Machine-learning estimates, not calculations

Calculations on trigonal HfTe2(0001) grown on tetragonal TiAl(110) with estimated r2SCAN+rVV10 yield a separation work of 0.9 J m⁻².

With estimated r2SCAN+rVV10, we obtain for orthorhombic Ru2Si(100) grown on rhombohedral RbLaSe2(11-20) (remark: this method failed a lab check: work of separation) a separation work of 1.6 J m⁻².

With estimated r2SCAN+rVV10, we obtain for hexagonal MoC(10-11) grown on cubic Cu(111) a separation work of 3.2 J m⁻².

Calculations on cubic VIr3(111) grown on cubic YbHg(110) with estimated r2SCAN+rVV10 yield a separation work of 3 J m⁻².

Calculations on hexagonal MoP(10-10) grown on cubic KBr(110) with estimated r2SCAN+rVV10 (remark: this method failed a lab check: work of separation) yield a separation work of 0.4 J m⁻².

With estimated r2SCAN+rVV10, we obtain for cubic Al(100) grown on tetragonal TaO2(110) a separation work of 1.8 J m⁻².

With estimated r2SCAN+rVV10, we obtain for TaN(10-10) [P-62m] grown on monoclinic Ga2O3(100) (remark: this method failed a lab check: work of separation) a separation work of 2.3 J m⁻².

With estimated r2SCAN+rVV10, we obtain for Pnma PdSi(011) on P4/mmm TiAl(001) a separation work of 3.7 J m⁻².

Calculations on Fm-3m Pd(100) on I4/mcm W2B(101) with estimated r2SCAN+rVV10 yield a separation work of 5.1 J m⁻².

With estimated r2SCAN+rVV10, we obtain for tetragonal Ba2SnO4(001) grown on tetragonal Sr4P2O(001) a separation work of 0.8 J m⁻².

Calculations on Im-3m Na(110) on P42/mnm GeO2(100) with estimated r2SCAN+rVV10 (remark: this method failed a lab check: work of separation) yield a separation work of 1.1 J m⁻².

Calculations on orthorhombic NbB(010) grown on hexagonal NbN(10-10) with estimated r2SCAN+rVV10 yield a separation work of 3.9 J m⁻².

Calculations on tetragonal ZnSb2O6(101) grown on cubic BAs(110) with estimated r2SCAN+rVV10 yield a separation work of 1.7 J m⁻².

Calculations on tetragonal RbN3(100) grown on tetragonal Cu2HgSiTe4(103) with estimated r2SCAN+rVV10 yield a separation work of 0.4 J m⁻².

With estimated r2SCAN+rVV10, we obtain for orthorhombic CoB(210) grown on cubic Si(110) (remark: this method failed a lab check: work of separation) a separation work of 3.3 J m⁻².

Calculations on Pnma PdGe(111) on Pm-3m RuAl(110) with estimated r2SCAN+rVV10 yield a separation work of 3.4 J m⁻².